Surrogate-model predictions

According to ML-estimated r2SCAN+rVV10, cubic Ag(111) deposited on cubic Nb3Sn(111) has a work of separation of 2.42 J/m².
According to ML-estimated r2SCAN+rVV10, orthorhombic Ir2Si(100) deposited on tetragonal Zr3Ge(100) has a work of separation of 5.21 J/m².
At the ML-estimated r2SCAN+rVV10 level, monoclinic TaSb2(20-1) deposited on cubic TiN(100) shows a work of separation of 1.23 J/m².
At the ML-estimated r2SCAN+rVV10 level, cubic Cu3TaTe4(100) deposited on tetragonal AlGaAs2(100) [zincblende (110)] shows a work of separation of 0.5 J/m².
At the ML-estimated r2SCAN+rVV10 level, tetragonal V3S(101) deposited on tetragonal Mo5Ge3(100) shows a work of separation of 3.19 J/m².
At the ML-estimated r2SCAN+rVV10 level, Pnma Ni2Si(101) on Fm-3m Cu(100) shows a work of separation of 3.56 J/m².
According to ML-estimated r2SCAN+rVV10, hexagonal TaSi2(0001) deposited on rhombohedral KYS2(0001) (remark: this method failed a lab check: work of separation) has a work of separation of 0.28 J/m².
According to ML-estimated r2SCAN+rVV10, cubic Nb(110) deposited on orthorhombic CaZrO3(001) (remark: this method failed a lab check: work of separation) has a work of separation of 2.09 J/m².
According to ML-estimated r2SCAN+rVV10, a Na(110) coating on Sr-terminated SrHfO3(010) (remark: this method failed a lab check: a work of adhesion's change between two substrates) has a work of separation of 0.53 J/m².
According to ML-estimated r2SCAN+rVV10, R-3 Te4O9(0001) on Pnma BaSi2O5(100) has a work of separation of 0.6 J/m².
At the ML-estimated r2SCAN+rVV10 level, Cmcm BaPd(010) on R3c LiNbO3(11-20) (remark: this method failed a lab check: work of separation) shows a work of separation of 1.18 J/m².
At the ML-estimated r2SCAN+rVV10 level, rhombohedral GeTe(11-20) deposited on tetragonal AgGaSe2(101) shows a work of separation of 0.44 J/m².